Estimates only: a machine-learned model predicted what each named method would give, and no value below is a calculation or measurement. Some random noise has been added.

ML-predicted r2SCAN+rVV10 | a layer of W (110) on a substrate of Si-terminated Ti3SiC2 (0001) with 7.4 atoms of O per square nanometre sandwiched between them (remark: this method has passed no lab check, and failed one on pairs that react) | impurity-modified work of separation | 2.3 J m⁻²
For the work of separation (relaxed separated slabs minus the joined interface, per unit area, with the impurity on its preferred side) for a film of Ni (111) on LaInO3 (100) with Si at 0.35 monolayer coverage at the interface (remark: this method failed a lab check: a work of adhesion's change between two substrates), the ML-predicted r2SCAN+rVV10 value is 1.9 J m⁻².
Note on Ti on Ge's site next to interstitial Ti in diamond-cubic Ge (Fd-3m): E_bind (neutral pair from neutral constituents, positive means attraction) with ML-predicted HSE06 hybrid DFT is 1.9 eV.
The ML-predicted HSE06 hybrid DFT result for the E_bind (positive = bound) for neutral defects of the Na–Ag complex (Na_Si–Ag_i) in alpha-quartz SiO2 (P3221) is about 8.0 eV.
Using ML-predicted HSE06 hybrid DFT, we find that the pairing energy (neutral defects, positive = bound) for the Nb_Si–Zn_i complex in sinoite (disilicon dinitride oxide) is about 1.2 eV.
Note on a defect pair of Fe in an interstitial position and Ag in an interstitial position in diamond cubic silicon: pairing energy for neutral pair from neutral constituents (energy released on pairing) with ML-predicted HSE06 hybrid DFT is about 0.80 eV.
The ML-predicted r2SCAN+rVV10 relaxed adhesion energy (work per area to split the interface, minimized over which surface keeps the impurity) for a film of Rh (001) on β-gallia-type Ga2O3 (100) with Cl at a dose of 7.1e14 cm^-2 at the interface (remark: this method failed a lab check: a work of adhesion's change between two substrates) is 0.42 J m⁻².
The ML-predicted HSE06 hybrid DFT functional places the E$_b$ (neutral defects, energy cost of separating the pair) for the phosphorus–copper complex (P$_{\mathrm{O}}$–Cu$_{\mathrm{i}}$) in rutile (TiO$_2$) at 1.0 eV.
For reference, the ML-predicted r2SCAN meta-GGA relaxed separation work for the Cu3Au (111)/IrO2 (101) boundary decorated with F at 9.2 atoms per nm² (remark: not checked against measurements) is 1.5 J m⁻².
In the case of a film of Ag (001) on PdCoO2 (01-12) with Mg at a dose of 8.1e14 cm^-2 at the interface (remark: not checked against measurements), the relaxed work of separation (cost per unit area of detaching the film, with the impurity on the more favourable face) from ML-predicted r2SCAN meta-GGA is 1.7 J m⁻².
The pairing energy for neutral pair from neutral constituents (energy cost of separating the pair) that ML-predicted HSE06 hybrid DFT assigns to Na on B's site next to Sr on B's site in cubic BAs (F-43m) is about 1.72 eV.
This section concerns Ru on Sn's site next to interstitial Nb in alpha-SnO (P4/nmm), whose pairing energy (positive = bound) for neutral pair from neutral constituents in ML-predicted HSE06 hybrid DFT is 3.9 eV.
ML-predicted r2SCAN+rVV10 predicts the interfacial work of separation (both surfaces relaxed, impurity retained by the one that binds it more strongly) for an overlayer of Cu (111) on Zr-terminated ZrB2 (0001) with 0.42 ML of C at the buried interface (remark: this method has passed no lab check, and failed one on pairs that react) to be 3.96 J m⁻².
